Q: What does ML-r²SCAN+U give for BeCoO2 (space group R-3m)?
A: The shear modulus G is 97 GPa.